ML-DFT-r2SCAN predicts that the (112) surface of Hf4Sn4C2O (space group P4/mmm) has a meta-GGA (r2SCAN) adsorption energy for *H of -0.6 eV.